# Values estimated by a neural network (not calculations)

We ran ML-r2SCAN on LiMoNbO6 [#146] and found that its effective mass of electrons in the (001) plane is 3.3 m0.
We ran ML-r2SCAN+U+rVV10 on CrS3 [#148] and found that its effective mass of electrons in the (001) plane is 1.55 m0.
When Be2Ca5Ge4In2P12 [#82] is calculated with ML-r2SCAN, the effective mass of electrons in the (001) plane is 0.92 m0.
We ran ML-r2SCAN+U on NdNiO4 [#98] and found that its effective mass of electrons in the (001) plane is 5.5 m0.
We ran ML-r2SCAN on AsHSr2 [#129] and found that its effective mass of electrons in the (001) plane is 0.46 m0.
When Li2BaSnSe4 [I-42m] is calculated with ML-r2SCAN+rVV10, the effective mass of electrons in the (001) plane is 0.50 m0.
We ran ML-r2SCAN+U on B3BaCr9O19 [#186] and found that its effective mass of electrons in the (001) plane is 7.9 m0.
When Nb6Po2I7Br7 [P3m1] is calculated with ML-r2SCAN+rVV10, the effective mass of electrons in the (001) plane is 4.6 m0.
We ran ML-r2SCAN on B2O6Te [#150] and found that its effective mass of electrons in the (001) plane is 0.88 m0.
When ErSc(BO3)2 [R-3] is calculated with ML-r2SCAN, the effective mass of electrons in the (001) plane is 1.98 m0.
We ran ML-r2SCAN on Ca2ZnTeO6 [R3] and found that its effective mass of electrons in the (001) plane is 0.43 m0.
We ran ML-r2SCAN on O8Ra3V2 [#166] and found that its effective mass of electrons in the (001) plane is 2.56 m0.